Machine-learning estimates, not calculations

surrogate r2SCAN+rVV10 predicts that strontium polonide (100) with a lithium hexafluorozirconate (10-10) overlayer has a work of separation of 0.47 J m⁻². surrogate r2SCAN+rVV10 predicts that Ba2ZrS4(001) with a VTc(110) overlayer (remark: this method failed a lab check: work of separation) has a work of separation of 1.75 J m⁻². surrogate r2SCAN+rVV10 gives NdSF(001) with a ZrRh3(111) overlayer (remark: this method failed a lab check: work of separation) a work of separation of 2.03 J m⁻². surrogate r2SCAN+rVV10 predicts that I41/amd ZrSiO4(110) on I4/mmm Li2CN2(101) has a work of separation of 0.71 J m⁻². surrogate r2SCAN+rVV10 predicts that vanadium pentoxide (001) with a tantalum carbide (100) overlayer (remark: this method failed a lab check: work of separation) has a work of separation of 1.4 J m⁻². surrogate r2SCAN+rVV10 gives Pnma ZrPtGe(001) on P63/mmc Zn(0001) a work of separation of 2.24 J m⁻². surrogate r2SCAN+rVV10 predicts that magnesium iodide (0001) with a tantalum dioxide (110) overlayer (remark: this method failed a lab check: work of separation) has a work of separation of 0.32 J m⁻². surrogate r2SCAN+rVV10 gives a film of zirconium(0001) on lanthanum oxybromide (001) (remark: this method failed a lab check: a work of adhesion's change between two substrates) a work of separation of 0.8 J m⁻². surrogate r2SCAN+rVV10 gives calcium zirconate (100) with a tin(100) overlayer (remark: this method failed a lab check: work of separation) a work of separation of 0.75 J m⁻². surrogate r2SCAN+rVV10 predicts that Fm-3m YSe(100) on P42/mnm IrO2(110) has a work of separation of 3.48 J m⁻². surrogate r2SCAN+rVV10 predicts that zirconium nitride (100) with an yttrium antimonide (100) overlayer has a work of separation of 1.09 J m⁻². surrogate r2SCAN+rVV10 gives Nb5B6(010) with a SrTl(110) overlayer a work of separation of 2.44 J m⁻².